Surrogate-model predictions

1. tetragonal SrTiO3 (space group I4/mcm), Fe on Ti's site next to P on Ti's site: estimated HSE06 (remark: shallow levels aren't counted) transition level above valence band (+2/+1) 0.84 eV